MoIrO5 (space group R3m); ML-r2SCAN; formation energy per atom: -1.4 eV atom⁻¹
SrCN2(11-20) deposited on SnNb2O6(100); ML-r2SCAN+rVV10 with HSE06 band edges; band offset VBM(SrCN2) − VBM(SnNb2O6): 0.0 eV
β-Al0.25In0.25Ga1.5O3/β-AlInxGa1−xO3 (x = 0.25) heterojunction, (−201) orientation, at the in-plane lattice constant of β-Al0.75In0.5Ga0.75O3; an ML model of a dielectric-dependent hybrid with spin–orbit coupling (remark: this method failed a lab check); band offset CBM(β-AlIn0.25Ga0.75O3) − CBM(β-Al0.25In0.25Ga1.5O3): 0.5 eV
amorphous 21.2Ga2O3–33.9SiO2–33.9GeO2–10.9SnO2 (mol%); ML-r2SCAN+rVV10 (remark: a learned potential made the glass); ρ: 3.9 g/cm³
Mn2O5P (100) surface (space group C2/m); ML-BEEF-vdW, on RPBE's structures; H adsorption energy (BEEF-vdW): -0.6 eV
KInTe2O6 (space group Pnma), neutral O vacancy defect (Vac_O), O-rich; ML-r2SCAN; formation enthalpy: 2.9 eV
Ca2GeO4 (space group P4122), neutral O vacancy defect (Vac_O), O-rich; ML-r2SCANh; formation enthalpy: 5.1 eV
CsAsS2 (space group Pbca), S-on-As antisite (S_As); ML-r2SCAN+rVV10 with HSE06 band edges (remark: further charges may be stable); acceptor ionization energy (0/−1): 1.0 eV
Rh4P5S4 (100) surface (space group F-43m); ML-r2SCAN+rVV10; surface formation energy: 0.9 J/m^2
amorphous HfO2/Mo3Ta interface, with 7 O/nm² at the interface; ML-r2SCAN (remark: a learned potential made the glass; this method failed a lab check); effective metal work function: 4.3 eV
AgKIBr6 (space group P1); ML-r2SCAN+rVV10 (remark: without LO-TO splitting); highest-frequency Γ mode without LO–TO splitting: 226 cm^-1
film of WN(10-10) on BaSnO3(110); ML-r2SCAN+rVV10 (remark: this method failed a lab check); work of separation (WoS): 1.5 J/m^2
Pt7Ru2 (11-3) surface (space group C2/m); ML-r2SCAN+rVV10; vacuum work function: 5.6 eV
Rh5Tc2 (space group Cmmm); ML-r2SCAN; formation energy per atom: -0.1 eV atom⁻¹
KAgBaGeS4 (space group I-4); ML-r2SCAN; m_h: 0.8 m₀
Si/AlxGa1−xAs (x = 0.25) heterojunction, (001) orientation, at the in-plane lattice constant of Si0.25Ge0.75; ML-HSE06 with spin–orbit coupling (remark: this method failed a lab check); band offset CBM(Al0.25Ga0.75As) − CBM(Si): 0.8 eV
Be5Co4Fe (space group P4/mmm); ML-r2SCAN; electrical resistivity at 300 K: 10 micro-ohm cm
Ge3Zr2HfO12 (space group Pc); ML-HSE06; estimated band gap: 5.6 eV
BiRb4Sb3 (space group P21), temperature: 300; ML-r2SCAN; isotopically pure average lattice thermal conductivity at 300 K (r2SCAN, BTE): 0.29 W m-1 K-1
UN2(110) covered by bcc W(110); ML-r2SCAN+rVV10 with HSE06 band edges (remark: this method failed a lab check); Schottky barrier Φ_n: 0.2 eV
AlZnSbTe (space group R3m); ML-HSE06; ε_s: 11
Zn3Nb14C13 (space group R32); ML-r2SCAN; Drude plasma energy ħΩ_p: 2.6 eV
Na3Nb3O6(BO3)2 (space group P-1); ML-r2SCANh (remark: without LO-TO splitting); highest-frequency Γ mode without LO–TO splitting: 1319 cm^-1
InTa3N6 (space group P21/m); ML-r2SCAN; high-frequency relative permittivity: 11